Estimates, from a fitted model

# ML-estimated band gap [eV]; ML-estimated bulk modulus [GPa]
Zn₃Al₂S₆ is 3.9, 65
LaScO₂.₅₅S₀.₄₅ is 4.4, 136
BiAl₂O₄ is 3.3, 104
CsLaSiSe₄ is 3.0, 20.5
NaRbO is 3.1, 35.5
NdIn3S5.4O0.6 is 1.5, 72
KMn(BO₂)₃ is 4.6, 62
LiZn₄(BO₃)₃ is 2.9, 80